These calculated values have been blurred a little, so none is exact.

The approximate hybrid DFT (HSE06) number for the (2+/+) level relative to the valence band maximum of an O<sub>i</sub>-Zr<sub>Si</sub> pair in low quartz (silica) is about 0.82 eV.
In approximate PBE0, the (2+/+) level relative to the valence band maximum associated with an Y<sub>Ge</sub>-N<sub>O</sub> pair in alpha-quartz germanium dioxide (remark: N_O–Y_Ge can rearrange into a lower defect; the host may rearrange around N_O–Y_Ge(+1); the host may rearrange around N_O–Y_Ge(+2)) is about 2.36 eV.
Note that the approximate DFT (r2SCAN) (3+/2+) level relative to the valence band maximum for Ge on Al's site next to a vacancy of N in wurtzite AlN (P63mc) is about -0.08 eV.
According to approximate DFT (r2SCAN), the (2+/+) level relative to the valence band maximum for a Va<sub>Al</sub>-Hf<sub>Al</sub> pair in wurtzite aluminum nitride (No. 186) equals about -0.9 eV.
The approximate PBE0 (5+/3+) level relative to the valence band maximum for C on O's site next to Y on Zr's site in HfZrO4 (Pc, an ordered alloy) (remark: C_O–Y_Zr(+5) has rearranged away from the named sites; C_O–Y_Zr(+5) may not be converged; the host may rearrange around C_O–Y_Zr(+3)) is 2.81 eV.
Applied to O on As's site next to Sn on Ga's site in zinc-blende GaAs (F-43m), approximate hybrid DFT (HSE06) gives the (2+/0) level relative to the valence band maximum as -0.5 eV.
If approximate hybrid DFT (HSE06) is used for a F<sub>i</sub>-Al<sub>Ga</sub> pair in α-gallium nitride (remark: Al_Ga–F_i can rearrange into a lower defect), the resulting (+/−) level relative to the valence band maximum is about 0.5 eV.
Q: What is the approximate DFT (r2SCAN) (+/0) level relative to the valence band maximum for a C<sub>N</sub>-B<sub>N</sub> pair in h-boron nitride (No. 194)? A: about 1.46 eV.
Approximate PBE0 puts the (+/0) level relative to the valence band maximum for a Si<sub>Zr</sub>-Ga<sub>Zr</sub> pair in baddeleyite (zirconia) (remark: the host may rearrange around Ga_Zr–Si_Zr(+1)) at about 1.27 eV.
Checked the approximate DFT (r2SCAN) (−/2−) level relative to the valence band maximum for B on Ga's site next to Li on Ga's site in wurtzite GaN (P63mc) and got 0.8 eV.
Next is an O<sub>N</sub>-Al<sub>B</sub> pair in hexagonal boron nitride, where approximate PBE0 puts the (+/0) level relative to the valence band maximum at about 3.88 eV.
Here the (3−/4−) level relative to the valence band maximum for a Va<sub>Ca</sub>-Va<sub>Ca</sub> pair in α-calcium fluoride (remark: v_Ca–v_Ca(-3) may not be converged; v_Ca–v_Ca(-4) may not be converged) is given by approximate DFT (r2SCAN) as 3.15 eV.
The (−/2−) level relative to the valence band maximum that approximate DFT (r2SCAN) assigns to a Na<sub>i</sub>-Au<sub>Si</sub> pair in diamond cubic silicon is about 0.9 eV.
Approximate PBE0 (0/−) level relative to the valence band maximum for La on Hf's site next to Ti on Hf's site in HfSiO4 (I41/amd): 1.08 eV.
